Predictions of a model fitted to DFT for materials that may not exist (not calculations).

strontium bromide iodide (Pnma, #62) by ML-r2SCAN+rVV10 and HSE06 → static dielectric constant 7.9
interface of MgSe with MgTe0.0625Se0.9375 on a (001) In0.8125Al0.1875P substrate by ML-HSE06+SOC (remark: this method failed a lab check) → barrier height for electrons going from MgSe to MgSe0.9375Te0.0625 -0.02 eV
CoPSe (P213) by ML-r²SCAN → isotopically pure average lattice thermal conductivity at 300 K (r2SCAN, BTE) 35 W/m-K
AlPSeS3 (P1) by ML-HSE06 → ε_inf 4.90
R-3c IrF3(01-12) on top of I4/mmm Ba3In2O6(001) by ML-r2SCAN+rVV10 (remark: this method failed a lab check) → work of separation W_sep 1.32 J m-2
BGeTe (R-3m, #166), vacant B site (Va_B), in the growth limit that most favours this defect by ML-r2SCAN+rVV10 with HSE06 band edges (remark: further charges may be stable) → energy of defect formation with the Fermi level at the gap centre 1.24 eV
niobium, dilute Au solute by ML-r²SCAN → solution energy referenced to the solute's elemental chemical potential -0.66 eV
Hf3Cs2Ge3 (P6_3/mcm, #193), (10-10) slab by ML-PBEsol → surface energy per unit area 0.45 J m-2